Estimates, from a fitted model

# ML-estimated Poisson coefficient; ML-estimated thermal conductivity [W/(m K)]
RuV2N | 0.28, 27
Cd0.3Co0.7H4C4N10 | 0.30, 3.2
BGe2S | 0.21, 24
Sc2Gd2Te2O3 | 0.29, 3.2
La0.75Ce0.25 | 0.26, 9
WNbS | 0.30, 8
PrB2 | 0.18, 28
Ti0.9Ta0.1C0.91 | 0.18, 35
Tb0.03Ho0.97 | 0.24, 9
BaGa2Si1.9Ge0.1S8 | 0.26, 1.0
cobalt diboride | 0.28, 40
Ti0.93Ga0.07 | 0.32, 10
Co3ZnB2 | 0.27, 35
Zr2.28Ni2Sn0.72 | 0.32, 11
ScAsS | 0.23, 6.2
ditungsten nitride | 0.32, 28
GdRh3C0.89B0.11 | 0.33, 6.2